formula & symmetry & system & method & result \\
\hline
AlMnO3(OH) & P3m1 & at 300 K & ML-r2SCAN & lattice thermal conductivity without isotope scattering 31.8 W/m·K \\
MnBiO3 & Amm2 & temperature: 300 K & ML-r²SCAN+U & lattice thermal conductivity without isotope scattering 3.15 W/m·K \\
KTaO3 & P21/c & temperature: 300 & ML-r2SCAN & average lattice thermal conductivity κ_L at 300 K without isotope scattering (Boltzmann transport equation, r2SCAN) 1.77 W/m·K \\
CaGeSe2 & Pmc21 & temperature: 300 K & ML-r2SCAN & lattice thermal conductivity without isotope scattering 2.13 W/m·K \\
ordered Mg0.25Zn0.75O & P2/c & temperature: 300 K & ML-r2SCAN & lattice thermal conductivity without isotope scattering 9.9 W/m·K \\
C4H24B2MgN4 & P21212 & - & ML-r2SCAN & average lattice thermal conductivity κ_L at 300 K without isotope scattering (Boltzmann transport equation, r2SCAN) 1.37 W/m·K \\
In2Ti6Ge2O49P12 & R-3 & - & ML-r2SCAN & average lattice thermal conductivity κ_L at 300 K without isotope scattering (Boltzmann transport equation, r2SCAN) 1.65 W/m·K \\
VCuCs2S4 & Fddd & temperature: 300 K & ML-r²SCAN+rVV10 & lattice thermal conductivity without isotope scattering 1.16 W/m·K \\
BaCa2La6O12 & P-6 & - & ML-r2SCAN & average lattice thermal conductivity κ_L at 300 K without isotope scattering (Boltzmann transport equation, r2SCAN) 1.92 W/m·K \\
TbSCl3F & P-1 & temperature: 300 & ML-r²SCAN+rVV10 & average lattice thermal conductivity κ_L at 300 K without isotope scattering (Boltzmann transport equation, r2SCAN) 1.23 W/m·K \\
Na18Co3SO12 & C222 & at 300 K & ML-r2SCAN & lattice thermal conductivity without isotope scattering 1.60 W/m·K \\
AgGaS2 & P42/mbc & at 300 K & ML-r²SCAN+rVV10 & lattice thermal conductivity without isotope scattering 1.01 W/m·K \\
Sm2TeO6 & P212121 & temperature: 300 K & ML-r2SCAN & lattice thermal conductivity without isotope scattering 4.3 W/m·K \\
AgScGeTe3 & Cm & temperature: 300 K & ML-r²SCAN+rVV10 & lattice thermal conductivity without isotope scattering 0.87 W/m·K \\
Pb6CaRb2Se5S3 & Pna21 & temperature: 300 K & ML-r²SCAN+rVV10 & lattice thermal conductivity without isotope scattering 0.67 W/m·K \\
PdSeO3 & P21/m & temperature: 300 K & ML-r²SCAN+rVV10 & lattice thermal conductivity without isotope scattering 8.1 W/m·K \\